Estimates from a network trained on simulations (not calculations):

crystal	space group	theory	result
Ni2O8P2Sr	R-3	ML-r²SCAN	electronic permittivity by r2SCAN 3.29
BaHgKSb	P4/nmm	ML-HSE06	electronic permittivity 11.4
La2N4OSi2	P21	ML-r²SCAN	electronic permittivity 5.40
AgSc5Se8	C2/m	ML-HSE06	electronic permittivity 7.77
SrCaO2	R-3m	ML-HSE06	electronic permittivity 3.34
InCuZn2S4	Pmn21	ML-r²SCAN	electronic permittivity by r2SCAN 6.43
γ-lithium orthothiophosphate	-	ML-r²SCAN	electronic permittivity 3.83
AcAsO6Si	P312	ML-r²SCAN	electronic permittivity by r2SCAN 3.44
rubidium monophosphide (RbP)	P212121	ML-HSE06	electronic permittivity 5.29
Al6Ca2O11	Pnnm	ML-r²SCAN	electronic permittivity by r2SCAN 2.89
F8MoNa2	P1	ML-PBEsol+U	electronic permittivity 2.27
Ca7Ni12O32W	P1	ML-HSE06	electronic permittivity 5.22
AgCaF6Mg	P42nm	ML-HSE06	electronic permittivity 2.38
olivine-type lithium tetraiodozincate	-	ML-r2SCAN and r2SCAN+rVV10	electronic permittivity 3.98
BaAs4S7	Cm	ML-r2SCAN and r2SCAN+rVV10	electronic permittivity 8.7
N2O5Zr	P2	ML-r2SCAN and r2SCAN+rVV10	electronic permittivity 3.27
Al2SbTe	P-3m1	ML-HSE06	electronic permittivity 8.2
Al2Ga2Sb2SiTe	C2	ML-r²SCAN	electronic permittivity by r2SCAN 11.5
dicalcium diarsenate (Ca2As2O7)	C2/m	ML-HSE06	electronic permittivity 2.80
O21Se2Sr2Ta6	C2/m	ML-r²SCAN	electronic permittivity 4.32
BiLiTe3Zn	Cmcm	ML-r²SCAN	electronic permittivity by r2SCAN 13.3
SrY5O9	P1	ML-HSE06	electronic permittivity 3.74
AgCu2S6Sc3	P31m	ML-HSE06, on the structure from r2SCANh	electronic permittivity in HSE06 7.41
B2O3	Ia-3	ML-HSE06	electronic permittivity 2.15
yttrium orthophosphate (YPO4)	Pnma	ML-r²SCAN	electronic permittivity 3.08
BLaRh2S15Sc6	P21/m	ML-r2SCAN and HSE06	electronic permittivity 7.59
SrGe3S4	Pm	ML-r²SCAN	electronic permittivity by r2SCAN 10.1
K3NdP4S8Sn2Zn6	P-1	ML-r2SCAN and r2SCAN+rVV10	electronic permittivity 6.22
Ge5H4S6Sb6Te3	R3m	ML-HSE06	electronic permittivity 14.9
Mn3Ni4O12Zn2	C2	ML-HSE06	electronic permittivity 5.29
As3O10Ta	P4/n	ML-r²SCAN	electronic permittivity 3.78
BaSe3Si	C2/m	ML-r2SCAN and r2SCAN+rVV10	electronic permittivity 5.49